ML estimates for known or invented materials (not first-principles results).

Crystal	Space group	Functional	Remark	Result
V3Pd on 3C-SiC(001)	-	ML-r²SCAN	-	interfacial energy γ 1.73 J/m²
melt-quenched amorphous Si0.65B0.22P0.13O1.955	-	ML-r2SCAN with HSE06's shift	a learned potential made the glass; this method failed a lab check	estimated Tauc gap 8.01 eV
melt-quenched amorphous Hf0.53Zr0.22Y0.16Si0.09O1.92	-	ML-r2SCAN with HSE06's shift	a learned potential made the glass; this method failed a lab check	estimated Tauc gap 5.40 eV
TaNiSi	Pnma	ML-r²SCAN	-	free-carrier plasma frequency 2.83 eV